Surrogate-model predictions

{"compound": "4H-SiC", "space_group": "P63mc", "system": "interstitial Li paired with substitutional B on the C site at nearest-neighbour distance", "method": "ML-estimated HSE06", "defect-pair binding energy for B_C(-1) + Li_i(+1) → B_C–Li_i(0) [eV]": 1.03}
{"compound": "diamond cubic Si", "space_group": "Fd-3m", "system": "nearest-neighbor pair of an extra, interstitial H atom and an extra, interstitial Co atom", "method": "ML-HSE06", "pair binding energy at total charge 0 [eV]": 1.27}
{"compound": "orthorhombic Si2N2O", "system": "Mn_Si substitution next to P in place of one Si atom", "method": "ML-estimated HSE06", "binding energy (attraction positive) for Mn_Si(-1) + P_Si(+1) → Mn_Si–P_Si(0) [eV]": 1.23}
{"compound": "zinc-blende GaAs", "system": "C_i-Ga_i complex", "method": "estimated HSE06", "remark": "shallow levels aren't counted", "(+1/0) level measured from the valence band maximum [eV]": 0.93}
{"compound": "wurtzite GaN", "space_group": "P63mc", "system": "single C interstitial in the first coordination shell of Zr at a site normally held by Ga", "method": "ML-HSE06", "remark": "shallow levels aren't counted", "(+1/0) level measured from the valence band maximum [eV]": 2.24}
{"compound": "In0.5Ga0.5As, with In and Ga in alternate (001) planes (the real alloy is mostly random)", "system": "Hf_In-Sn_In pair", "method": "estimated HSE06", "charge-neutral pair binding energy [eV]": -0.27}
{"compound": "monoclinic ZrO2", "system": "Al at a Zr site next to a P atom occupying a Zr site", "method": "ML-HSE06", "charge-neutral pair binding energy [eV]": 4.18}
{"compound": "zinc-blende ZnSe", "system": "Sn at a site normally held by Zn with the Cl_Se substitutional defect as its nearest neighbour", "method": "ML-predicted HSE06", "fixed-charge binding energy for Cl_Se(+1) + Sn_Zn(+2) → Cl_Se–Sn_Zn(+3) [eV]": -0.93}
{"compound": "GeO2", "space_group": "P3121", "system": "B atom at an interstitial site in the -1 charge state, α-quartz", "method": "ML-predicted r2SCAN", "migration barrier [eV]": 2.08}
{"compound": "cubic diamond (C)", "system": "V_C-Cr_i pair", "method": "estimated HSE06", "E_B (neutral) [eV]": 9.45}
{"compound": "SnO", "space_group": "P4/nmm", "system": "C_int in charge state 0, tetragonal", "method": "surrogate HSE06", "kinetic barrier to long-range diffusion [eV]": 1.34}
{"compound": "2H-MoS2", "space_group": "P63/mmc", "system": "Zn_Mo-Li_i complex", "method": "ML-predicted HSE06", "binding energy associated with Zn_Mo(-2) + Li_i(+1) → Zn_Mo–Li_i(-1) [eV]": 1.11}